Predictions of a model fitted to DFT for materials that may not exist (not simulated directly).

| Crystal | Symmetry | Case | Theory | Remark | E_vac − E_VBM [eV] |
|---|---|---|---|---|---|
| BaNiO5Y2 | #71 | (010) surface, from the bulk band edges | ML-r2SCAN+U | - | 5.55 |
| AgAsIn2Te2 | #119 | (100) surface, from the bulk band edges | ML-r2SCAN+rVV10 | - | 4.92 |
| O5Sn2Te | #14 | (001) surface, from the bulk band edges | ML-r2SCAN+U | - | 5.75 |
| As2S3 (arsenic trisulfide) | #12 | (100) surface, from the bulk band edges | ML-r2SCAN+rVV10 | - | 5.53 |
| AlCuP2S6 | #43 | (010) surface, from the bulk band edges | ML-DFT-r2SCAN | - | 6.23 |
| NaGaTe2 | I-42d | (213) surface, from the bulk band edges | ML-r2SCAN+rVV10 | - | 5.25 |
| orthorhombic perovskite GaGdO3 | - | (121) surface, from the bulk band edges | ML-DFT-HSE06 | - | 7.96 |
| KWO3F | P-6 | (10-10) surface, from the bulk band edges | ML-DFT-r2SCAN | - | 7.05 |
| AlS2Tl | #122 | (102) surface, from the bulk band edges | ML-DFT-HSE06 | - | 6.48 |
| GaLiMg3S18SrY8 | #82 | (100) surface, from the bulk band edges | ML-DFT-r2SCAN | - | 5.80 |
| F3O3ReZn | #31 | (010) surface, from the bulk band edges | ML-DFT-HSE06 | - | 9.86 |
| Ca4Fe3O24Si8Zn | #3 | (011) surface, from the bulk band edges | ML-DFT-r2SCAN | - | 4.58 |
| SrO | Fm-3m | (110) surface, from the bulk band edges | ML-DFT-r2SCAN | - | 3.98 |
| KLuMnS3 | Cmcm | (110) surface, from the bulk band edges | ML-DFT-HSE06 | - | 4.95 |
| In2Ge2O7 (indium germanate) | #15 | (110) surface, from the bulk band edges | ML-DFT-HSE06 | - | 8.65 |
| GeH2K3NO3 | #2 | (011) surface, from the bulk band edges | ML-DFT-r2SCAN | - | 3.75 |
| N2SeTe2Y4 | #12 | (10-1) surface, from the bulk band edges | ML-DFT-r2SCAN | - | 4.45 |
| Cu2Hf2O5 | P1 | (001) surface, from the bulk band edges | ML-DFT-r2SCAN | - | 5.20 |
| CrGaO6Ta | #102 | (100) surface, from the bulk band edges | ML-DFT-HSE06 | - | 8.23 |
| Cu15Nb2S20V3 | #111 | (001) surface, from the bulk band edges | ML-DFT-r2SCAN | - | 4.68 |
| K2ZnTe2 | P42/mcm | (100) surface, from the bulk band edges | ML-r2SCAN+rVV10 | - | 4.18 |
| C4HgMnN3OS4 | #119 | (211) surface, from the bulk band edges | ML-DFT-HSE06 | - | 6.86 |
| LuRbS2 | #166 | (10-14) surface, from the bulk band edges | ML-r2SCAN+rVV10 | - | 4.75 |
| CuRbTe2 | #14 | (100) surface, from the bulk band edges | ML-r2SCAN+rVV10 | - | 3.08 |
| O3YZr | #62 | (010) surface, from the bulk band edges | ML-DFT-HSE06 | - | 2.93 |
| Mg2NdO6Sb | #148 | (11-20) surface, from the bulk band edges | ML-DFT-r2SCAN | 4f levels left out | 7.05 |
| CaF5Sn | #15 | (100) surface, from the bulk band edges | ML-r2SCAN+U | - | 7.09 |
| SSeSi | #88 | (112) surface, from the bulk band edges | ML-DFT-HSE06 | - | 6.89 |
| CdFe2O4 | Cmcm | (010) surface, from the bulk band edges | ML-r2SCAN+U | - | 6.32 |
| Ba4O6Zr | #167 | (11-20) surface, from the bulk band edges | ML-DFT-HSE06 | - | 4.26 |
| Al20Li4O31 | #1 | (010) surface, from the bulk band edges | ML-DFT-r2SCAN | - | 5.04 |
| Ba4O10Th3 | #61 | (010) surface, from the bulk band edges | ML-DFT-r2SCAN | - | 3.88 |